ML-r²SCAN with HSE06 band edges gives HfGe2 on AlGaN2(0001) (remark: this method failed a lab check) a Schottky barrier Φn of 1.15 eV. ML-r²SCAN with HSE06 band edges gives the Lu5Si3/Si(110) interface (remark: this method failed a lab check) a Schottky barrier Φn of 0.34 eV. ML-r²SCAN+rVV10 predicts that CaIn2TeO6 (space group C2/m, #12) has a bulk modulus K of 114 GPa. ML-r²SCAN+U+rVV10 predicts that the (10-10) surface of MnHfF6 (space group R-3) (from the bulk band edges) has an ionization potential (IP) of 8.06 eV. ML-r²SCAN, quasi-harmonic to first order predicts that SrMnFeBi3O9 (space group P3m1, #156) has a mean linear thermal expansion coefficient at 300 K from r2SCAN of 10.8 ppm/K. ML-r²SCAN+rVV10 with HSE06 band edges predicts that TiAl(101) on ZnAl2O4(001) (spinel structure) has a Schottky barrier Φn of 1.87 eV. ML-r²SCAN+rVV10 with HSE06 band edges gives Cmcm YSi(001) on Pnma BeAl2O4(010), fit 2 (remark: this method failed a lab check) a Schottky barrier Φn of 2.86 eV. ML-DFT-r2SCAN gives LaMg2Zn2In2 (space group R-3m, #166) a formation energy from the elements of -0.35 eV per atom. ML-DFT-r2SCAN predicts that LaOsIn2 (space group P2_1/m, #11) has a formation energy from the elements of -0.33 eV per atom. ML-DFT-r2SCAN gives calcium in iridium at 500 K a ΔG_seg at grain boundaries of -1.52 eV. ML-r²SCAN+rVV10 predicts that amorphous Sn–In–Y–O (21.4 at.% Sn, 8.9 at.% In, 5.4 at.% Y and 64.3 at.% O) (remark: a learned potential made the glass) has a mass density (ρ) of 6.47 g/cm^3. an ML model of the study of adsorption in HSE06+D4 (starting from r²SCAN's structures) predicts that the (001) surface of Sr2Nb5O9 (space group P4/mmm, #123) has a H* adsorption energy ΔE_ads (hybrid DFT, HSE06+D4) of -0.62 eV.